Estimates, from a fitted model

Table. ML-estimated elastic constant C12 [GPa].
Al₀.₁Si₀.₉ | 56
GdSi₂ | 58
Ia-3d Mn2.43Fe0.47Ca0.12Al1.98Si2.99Sn0.01O12 | 110
MgAs | 37
Al₀.₉₇Si₀.₀₃ | 57
LiBrO3 | 19
KCl₀.₄₇Br₀.₅₃ | 7.2
Hf₃O | 120